Estimated by a model fitted to DFT

compound, symmetry, system, theory, remark, result
3C-SiC, F-43m, Al_C substitutional defect as a nearest neighbour of B occupying one Si site, ML-predicted HSE06, -, binding energy (attraction positive) for Al_C(+2) + B_Si(0) → Al_C–B_Si(+2) 2.55 eV
α-Al2O3, -, Fe substituting for Al directly beside one C atom in an interstitial position, ML-predicted HSE06, shallow levels aren't counted, E(-2/-3) − E_VBM 6.07 eV